Machine-learning estimates for possibly hypothetical materials (not first-principles results):

ML-r2SCAN meta-GGA gives BaN₂Si in Pm a TD derived from the average phonon frequency of 814 K.
ML-r2SCAN+U predicts that As₁₂CaTl₆ in P-1 has a TD derived from the average phonon frequency of 216 K.
ML-r2SCAN+rVV10 predicts that ClFr₃O in P6₃/mmc has a TD derived from the average phonon frequency of 185 K.
ML-r2SCAN meta-GGA gives AgF₆Lu in P-31c a TD derived from the average phonon frequency of 476 K.
ML-r2SCAN meta-GGA predicts that niobium iron antimonide (NbFeSb) in Pnma has a TD derived from the average phonon frequency of 309 K.
ML-r2SCAN meta-GGA predicts that AsMn₃ in Pm-3m has a TD derived from the average phonon frequency of 317 K.
ML-r2SCAN meta-GGA predicts that KO₂Sc in R-3m has a TD derived from the average phonon frequency of 587 K.
ML-r2SCAN meta-GGA gives Mo7WN4 in P21212 a TD derived from the average phonon frequency of 590 K.
ML-r2SCAN meta-GGA gives K2Li2SiO4 in P-1 a TD derived from the average phonon frequency of 752 K.
ML-r2SCAN meta-GGA predicts that potassium ferrite (KFeO₂) in R-3m has a TD derived from the average phonon frequency of 565 K.
ML-r2SCAN meta-GGA predicts that As₂CuNSnSr₂ in P-6m2 has a TD derived from the average phonon frequency of 333 K.
ML-r2SCAN meta-GGA gives Y2NbO5 in P212121 a TD derived from the average phonon frequency of 639 K.
ML-r2SCAN meta-GGA predicts that AlB₂BiO₆ in R-3 has a TD derived from the average phonon frequency of 1033 K.
ML-r2SCAN+U predicts that cubic perovskite thallium magnesium fluoride has a TD derived from the average phonon frequency of 422 K.
ML-r2SCAN+rVV10 predicts that Ba₂Hf₃O₈ in C2/m has a TD derived from the average phonon frequency of 597 K.
ML-r2SCAN meta-GGA gives AlLaO₆Zr in P3m1 a TD derived from the average phonon frequency of 678 K.